At the ML-r²SCAN level, amorphous Si0.69Sr0.31O0.29N0.93 (remark: a learned potential made the glass) shows a static k value of 11.
According to ML-r2SCAN+rVV10, 2L-MgOsTeO6 (remark: this method failed a lab check) has an interlayer separation energy of 0.47 J m⁻².
According to ML-r2SCAN+rVV10, amorphous Ta2O5-Y2O3-Al2O3 (molar ratio 45:43:12) (remark: a learned potential made the glass) has a mass per unit volume of 6.6 g/cm³.
At the ML-r2SCAN+rVV10 level, MgWMoN4 (magnesium tungsten molybdenum nitride) in P2/m shows a m_h of 0.5 mₑ.
At the ML-r²SCAN level, BaPd2SnSi (barium palladium tin silicide) in I4/mmm shows a resistivity ρ at 300 K of 26 micro-ohm cm.
At the ML-r2SCAN+rVV10 level, amorphous Te67Ge30Se3 (remark: a learned potential made the glass) shows a formation energy per atom (E_form) of 0.1 eV atom⁻¹.
At the ML-r²SCAN level, RbCeVO5 (rubidium cerium vanadium oxide) in C2/c shows a m_h of 2.8 mₑ.
At the ML-r2SCAN+rVV10 level, amorphous In2O3-GeO2 (molar ratio 44.9:55.1) (remark: a learned potential made the glass) shows a formation energy per atom (E_form) of -1.8 eV atom⁻¹.
According to ML-r²SCAN, amorphous TiO2-Sc2O3-GeO2 (molar ratio 61.5:18.3:20.1) (remark: a learned potential made the glass) has a predicted energy gap including band tails of 3.1 eV.
According to ML-r2SCAN with hybrid band edges, a Ti0.8Hf0.2O2/InGaAs2 stack (remark: a learned potential made the glass; this method failed a lab check) has an electron tunneling barrier of 1.6 eV.
According to ML-r²SCAN, amorphous Ta2O5-SiO2-HfO2 (molar ratio 22.7:40.5:36.8) (remark: a learned potential made the glass) has a static k value of 11.
According to an ML model of a dielectric-dependent hybrid + spin-orbit coupling, the interface of YGa0.25Sc0.75O3 with SrZr0.75Ge0.25O3, coherently strained to (001)-oriented LaAl0.5Y0.5O3 (remark: this method failed a lab check) has a conduction band offset ΔE_c (positive if lower in YGa0.25Sc0.75O3) of -0.9 eV.